Learned estimates of DFT results (not first-principles results)

- diopside-type MgCaGe2O6, manganese-on-magnesium substitution (MnMg), in the growth environment that most promotes this defect: ML-r2SCAN with HSE06 band edges (remark: further charges may be stable) formation energy at the VBM for charge state +1 -2.75 eV
- InBiTeS2 (space group P21/m), oxygen-on-indium substitution (OIn), in the growth environment that most promotes this defect: ML-r2SCAN+rVV10 with HSE06 band edges (remark: further charges may be stable) formation energy at the VBM for charge state +1 1.55 eV